| compound | space group | system | theory | remark | result |
|---|---|---|---|---|---|
| Li3Ga3Te2Se5S | No. 2 | - | ML-DFT-r2SCAN | - | high-frequency dielectric constant ε∞ (r2SCAN) 6.89 |
| Mn2TeCl2 (0001) | No. 166 | - | ML-DFT-r2SCAN | - | surface energy σ 0.03 J/m² |
| InxGa1−xAs (x = 0.375)/GaAs heterostructure grown on Al0.25Ga0.75P(110) | - | - | ML-HSE06+SOC | this method failed a lab check | barrier height for holes going from In0.375Ga0.625As to GaAs 0.20 eV |
| amorphous Hf60Ti30Zr10 oxide | - | - | ML-r²SCAN+rVV10 | a learned potential made the glass | tensile modulus 142 GPa |
| La3As2O7Cl | No. 136 | - | ML-DFT-HSE06 | - | predicted band gap 4.34 eV |
| β-Ga2O3(001)/GdB6 interface | - | - | ML-DFT-r2SCAN | - | interfacial energy γ -1.36 J/m² |
| Cu(111) on Sr-ended SrSnO3(010) (orthorhombic perovskite structure) | - | - | ML-r²SCAN+rVV10 | this method failed a lab check | W_sep 0.84 J/m² |
| monoclinic lanthanum orthophosphate | - | lanthanum-site zirconium (ZrLa) | ML-DFT-HSE06 | further charges may be stable | acceptor ionization energy (0/−) 6.57 eV |